Within an ML model of a dielectric-dependent hybrid+SOC, a K0.5Na0.5Ta0.5Sb0.5O3/SrHfO3 heterostructure on a (001) KTa0.5Nb0.5O3 substrate (remark: this method failed a lab check) is found to have an electron barrier from the first layer into the second of 1.48 eV.